Rough figures, taken from calculations and perturbed at random

B4 ZnO, Ag_Zn substitution by approximate HSE06 -> ε(0/-1) referenced to the valence band edge 1.07 eV
hafnon, HfSiO4, F_O substitution paired with La substituting for Hf by approximate HSE06 (remark: the host may rearrange around F_O–La_Hf(-2)) -> transition level above valence band (0/-2) 5.68 eV
cubic BAs, missing B atom by approximate HSE06 -> -2/-3 thermodynamic level (from VBM) 1.24 eV
MgO (Fm-3m), Na_Mg substitution paired with a Na_Mg substitution by approximate HSE06 -> transition level above valence band (0/-1) 0.45 eV